# Output of a DFT surrogate for materials that may not exist

Cu2ZnTl4CaS7 (10-17) (space group No. 166) by an ML model of the study of adsorption in HSE06+D4 (starting from r²SCAN's structures) → S adsorption energy (HSE06+D4) 0.18 eV
Ge2P6CSe12 (space group No. 2) by ML-GW (G0W0@r²SCAN) → estimated VBM–CBM gap 2.39 eV
Ta2Sc6C7 (space group No. 225) by ML-r2SCAN → average linear thermal expansion coefficient at room temperature 6.7 10⁻⁶/K
solid solution of scandium in gold at a temperature of 600 K by ML-r2SCAN → ΔG_seg at grain boundaries -0.16 eV
ZnNi3C (110) (space group No. 221) by ML-r2SCAN → E_surf 2.04 J/m^2
Ho contact on ZnO(0001) by ML-r2SCAN → interface energy per unit area -7.10 J/m^2
a-SiO2/AlY interface by ML-r2SCAN (remark: a learned potential made the glass) → work of separation with slabs frozen at the interface geometry 2.35 J/m^2
amorphous silicon magnesium aluminum oxide (Si0.68Mg0.17Al0.15O1.755) by ML-HSE06 (remark: a learned potential made the glass) → estimated E_g including tail states 5.67 eV
Co(0001) on AlN(11−20) (wurtzite structure) by ML-r²SCAN+rVV10 with HSE06 band edges → n-SBH 2.95 eV
CuZn(SO4)2 (space group C2/m) by ML-HSE06 → estimated VBM–CBM gap 3.62 eV
amorphous silicon yttrium titanium aluminum oxide (Si0.66Y0.15Ti0.11Al0.08O1.885) by ML-r2SCAN (remark: a learned potential made the glass) → static dielectric constant 6.85
Mo(110) bonded to ZnTiO3(10−14) (ilmenite type) by ML-r²SCAN+rVV10 with HSE06 band edges → n-SBH 1.12 eV
C9H15GdO12 (space group No. 9) by ML-r²SCAN+rVV10 → electron effective mass m* 10.3 m0
Ga2MgSiAs4 (space group No. 121), point defect Te_As by ML-r²SCAN+rVV10 with HSE06 band edges (remark: further charges may be stable) → ε(0/+1) − E_v 1.57 eV
In3Pd4 (110) (space group No. 71) by ML-r2SCAN → E_surf 1.02 J/m^2
Y2Ge2O7 (space group No. 227), point defect Mg_Y by ML-DD-RSH-CAM (remark: further charges may be stable) → ε(0/+1) − E_v 0.96 eV
UMn2Na3S6 (space group No. 12), temperature: 300 by ML-r2SCAN → mean κ_lat at room temperature with no phonon–isotope scattering (r2SCAN phonon BTE) 1.91 W/(m K)
Sn3MnCa4O12 (space group No. 229) by ML-r²SCAN+U and HSE06 → static dielectric constant ε_0 24.8
Ir32AgCa3Sr9Ba3 (space group No. 187) by ML-r2SCAN → ΔH_f -0.32 eV per atom
ordered Zr1.5Ti0.5CN (10-14) (space group No. 166) by ML-RPBE → RPBE-calculated nitrogen adsorption energy ΔE_N* 0.05 eV
Sn2P2Se6 (11-1) (space group No. 7) by ML-r²SCAN+rVV10 → valence band maximum below the vacuum level 5.62 eV
Rh(001) bonded to Li2O(110) (antifluorite type) by ML-r²SCAN+rVV10 (remark: this method failed a lab check) → ideal work of separation (W_sep) 1.56 J/m^2
1L-GaTe in contact with Fe(110) by ML-r²SCAN+rVV10 with HSE06 band edges (remark: this method failed a lab check) → n-SBH 0.63 eV
CeNaP2S6 (space group No. 2), point defect V_Na^{0}, Na-rich conditions by ML-r2SCAN → formation energy E_f 2.88 eV